Learned estimates of DFT results

With ML-DFT-HSE06, we obtain for a-GaSi (atomic ratio Ga:Si = 46:54) (remark: a learned potential made the glass) a predicted gap without tail states of 2.09 eV.
With ML-DFT-HSE06, we obtain for amorphous Si70Al22La8 oxynitride with 16% N (remark: a learned potential made the glass) a predicted gap with tail states of 4.77 eV.
With ML-DFT-HSE06, we obtain for amorphous Y54Ga46 oxynitride with 9% N (remark: a learned potential made the glass) a predicted gap with tail states of 4.04 eV.
Calculations on a-GeAsSe (atomic ratio Ge:As:Se = 42:11:47) with ML-DFT-HSE06 (remark: a learned potential made the glass) yield a predicted gap without tail states of 1.80 eV.